Output of a DFT surrogate for known or invented materials (not calculations)

[ML-r2SCAN+rVV10 with HSE06 band edges] Fd-3m MgAl2O4(110) on Amm2 BaTiO3(010): valence offset (film less substrate) = -0.43 eV
[ML-r²SCAN] amorphous SiO2–HfO2 dielectric stack incorporating a layer of Ca–Nd–O with cation fractions of 75% Ca and 25% Nd (remark: a learned potential made the glass; this method failed a lab check; the HfO2 is largely crystalline): threshold shift = -0.815 V
[ML-r2SCAN+rVV10] a-Nb-Al-O (cation ratio Nb:Al = 90:10) (remark: a learned potential made the glass): density = 4.06 g/cm³
[ML-r2SCAN+rVV10] FeMn2Te5 (Pmmm): predicted band gap = 0.00 eV
[ML-r2SCAN with HSE06 band edges] LaSiBO5 stillwellite (P3_121), Cl_O (remark: further charges may be stable): transition level above valence band (+1/0) = 5.31 eV
[ML-HSE06] rhombohedral H32C29N6O8 (R-3): predicted band gap = 3.46 eV
[ML-HSE06] orthorhombic C7H3NTe4Pb (Pmn2_1), (101) slab, from the bulk band edges: ionization potential = 4.92 eV
[ML-r2SCAN+rVV10 with HSE06 band edges] tetragonal AlGaAs2 (100) [zincblende (110)] with a rhombohedral RbNdSe2 (10-11) overlayer, fit 3 (remark: 4f levels left out): valence offset (film less substrate) = -0.62 eV